Approximate values: calculated results with some random noise added.

Evaluating the transition level above valence band (-2/-5) for the Ta_{Hf}-Mg_{Hf} complex in orthorhombic HfO₂ (Pca2₁, orthorhombic) (remark: some electrons of Mg_Hf–Ta_Hf(-5) may be the host's own; Mg_Hf–Ta_Hf(-5) may not be converged) with approximate PBE0 gives 5.75 eV.
Estimated transition level above valence band (-4/-6) for the V_{Si}-C_{Si} complex in beta-Si₃N₄ (P6₃/m, hexagonal) (remark: C_Si–v_Si(-4) may not be converged; some electrons of C_Si–v_Si(-6) may be the host's own; C_Si–v_Si(-6) may not be converged; C_Si–v_Si can rearrange into a lower defect) (approximate DFT-r2SCAN): 4.9 eV.
The transition level above valence band (-1/-3) obtained with approximate PBE0 for the C_{Si}-C_{N} complex in β-Si₃N₄ is about 5.5 eV.
Result for Ga on Al's site next to Zr on Al's site in α-Al2O3 (R-3c) (remark: some electrons of Ga_Al–Zr_Al(-2) may be the host's own), approximate PBE0 level, transition level above valence band (-1/-2): 8.1 eV.
The predicted transition level above valence band (+2/0) for the Y_{Hf}-Ba_{Hf} complex in monoclinic HfO₂ (P2₁/c, monoclinic) (remark: the host may rearrange around Ba_Hf–Y_Hf(+2); Ba_Hf–Y_Hf(0) has rearranged away from the named sites; the host may rearrange around Ba_Hf–Y_Hf(0)), using approximate DFT-r2SCAN, is about -0.01 eV.
The approximate DFT-HSE06 transition level above valence band (0/-2) for P on Si's site next to Y on Zr's site in ZrSiO4 (I41/amd) is 5.76 eV.
Within approximate DFT-HSE06, the transition level above valence band (+3/+2) for Al on Sc's site next to N on O's site in cubic Sc2O3 (Ia-3) (remark: the host may rearrange around Al_Sc–N_O(+3)) comes to about 1.58 eV.
Evaluating the transition level above valence band (0/-2) for the Ga_{Al}-Ga_{Al} complex in α-Al₂O₃ (remark: some electrons of Ga_Al–Ga_Al(-2) may be the host's own) with approximate DFT-r2SCAN gives about 6.93 eV.
